Learned estimates of DFT results for materials that may not exist (not first-principles results):

| Compound | Theory | Remark | W_sep [J/m^2] |
|---|---|---|---|
| film of Au(100) on ZnTe(110) | ML-r2SCAN+rVV10 | this method failed a lab check | 1.0 |
| film of GaF3(01-12) on Si(100) | ML-r2SCAN+rVV10 | this method failed a lab check | 1.2 |
| film of ScPt(110) on WSe2(0001) | ML-r2SCAN+rVV10 | this method failed a lab check | 0.8 |
| film of Ag2GeS3(010) on MgAl2Se4(0001) | ML-r2SCAN+rVV10 | this method failed a lab check | 0.2 |
| film of CuRhO2(01-12) on K2Se(111) | ML-r2SCAN+rVV10 | this method failed a lab check | 0.7 |
| film of Ag3Sn(001) on GaAs(110) | ML-r2SCAN+rVV10 | this method failed a lab check | 0.8 |
| I4/mmm TiAl3(101) on C2/m Nb6C5(021) | ML-r2SCAN+rVV10 | this method failed a lab check | 3.5 |
| film of CuAlS2(101) on SnO2(100), fit 2 | ML-r2SCAN+rVV10 | this method failed a lab check | 1.1 |
| film of LaPb3(111) on Ca3BN3(110) | ML-r2SCAN+rVV10 | this method failed a lab check | 0.9 |
| P63mc MoN(10-10) on P42/nmc HfO2(001) | ML-r2SCAN+rVV10 | this method failed a lab check | 2.5 |
| film of ErAs(100) on 4H SiC(0001)A | ML-r2SCAN+rVV10 | this method failed a lab check | 2.4 |
| film of GeSe(100) on Zr2N2S(10-10) | ML-r2SCAN+rVV10 | this method failed a lab check | 0.5 |
| film of W5Si3(101) on CuInO2(11-20) | ML-r2SCAN+rVV10 | this method failed a lab check | 2.5 |
| film of Ta(110) on cubic La2O3(110) | ML-r2SCAN+rVV10 | this method failed a lab check | 1.7 |
| Im-3m Nb(110) on I41/a SrWO4(001), fit 4 | ML-r2SCAN+rVV10 | this method failed a lab check | 1.6 |
| film of LiCl(100) on CsPbF3(100) | ML-r2SCAN+rVV10 | this method failed a lab check | 0.4 |
| P42/mbc PdSe(001) on P-62m CaAgP(10-10) | ML-r2SCAN+rVV10 | this method failed a lab check | 1.7 |
| film of rhombohedral GeTe(11-20) on CoSi2(111) | ML-r2SCAN+rVV10 | this method failed a lab check | 1.3 |
| film of LaGa2(10-11) on tetragonal GeO2(100) | ML-r2SCAN+rVV10 | this method failed a lab check | 1.7 |
| film of Sr4As2O(001) on ScS(100) | ML-r2SCAN+rVV10 | this method failed a lab check | 0.7 |
| film of WS2(0001) on CsO(010), fit 2 | ML-r2SCAN+rVV10 | this method failed a lab check | 0.4 |
| film of BaO(100) on BaMg2P2(0001) | ML-r2SCAN+rVV10 | this method failed a lab check | 1.1 |
| film of Co2FeAl(100) on LiCl(100) | ML-r2SCAN+rVV10 | this method failed a lab check | 0.6 |
| film of BaNb7O9(001) on Na2Te(110) | ML-r2SCAN+rVV10 | this method failed a lab check | 0.6 |
| film of Ba4As2O(001) on PbS(100) | ML-r2SCAN+rVV10 | this method failed a lab check | 0.8 |
| film of TiSb2(110) on Pr2O2S(01-11) | ML-r2SCAN+rVV10 | this method failed a lab check | 0.8 |
| film of PbS(111) on Ca2V2O7(101) | ML-r2SCAN+rVV10 | this method failed a lab check | 0.4 |
| film of ScAlO3(001) on Rb2Se3(010) | ML-r2SCAN+rVV10 | this method failed a lab check | 0.6 |
| film of TiSi2(010) (Fddd) on Te3SeO8(001) | ML-r2SCAN+rVV10 | this method failed a lab check | 1.4 |
| film of PdCoO2(0001) on tetragonal BaTiO3(100) | ML-r2SCAN+rVV10 | this method failed a lab check | 2.8 |
| film of Cu2ZnGeTe4(001) on Ca2Ta2O7(110) | ML-r2SCAN+rVV10 | this method failed a lab check | 0.6 |
| Pnma CaSc2O4(100) on Fm-3m ZrO2(111) | ML-r2SCAN+rVV10 | this method failed a lab check | 1.1 |